A fitted model's guesses for known or invented materials.

* Mg3Ga3Fe3Sn (C2/m, monoclinic): ML-r2SCAN lowest plasma frequency 2.06 eV
* CuCoPdS4 (Imma): ML-r2SCAN+U lowest plasma frequency 0.48 eV
* Mg3Sc4V3Ru2 (Cmm2, orthorhombic): ML-r2SCAN lowest plasma frequency 1.43 eV
* Ti4MnCu5 (P4/mmm): ML-r2SCAN lowest plasma frequency 2.80 eV
* TaTi2GaMo2 (P-1, triclinic): ML-r2SCAN lowest plasma frequency 2.73 eV
* Y2CrZnC (P4/mmm, tetragonal): ML-r2SCAN lowest plasma frequency 2.50 eV
* Ti2PtMn (P4/mmm, tetragonal): ML-r2SCAN lowest plasma frequency 4.20 eV
* Ca12HfCu7Pd (P4/mmm, tetragonal): ML-r2SCAN lowest plasma frequency 2.34 eV
* Y4Ge2C (I4/mmm, tetragonal): ML-r2SCAN lowest plasma frequency 0.98 eV
* PtBi (platinum monobismuthide) (P-1, triclinic): ML-r2SCAN lowest plasma frequency 4.79 eV
* Ca2HfIr4Ge3 (P-4m2, tetragonal): ML-r2SCAN lowest plasma frequency 2.18 eV
* NbTa6W2 (P-1, triclinic): ML-r2SCAN lowest plasma frequency 5.73 eV